crystalline NiC deposited on ZrO2, interfacial oxygen 4.5 nm⁻²; ML-r2SCAN meta-GGA (remark: a learned potential made the glass); unrelaxed Wad: 3.1 J/m²
Lu3Nb on amorphous HfO2; ML-r2SCAN meta-GGA (remark: a learned potential made the glass); unrelaxed Wad: 4.0 J/m²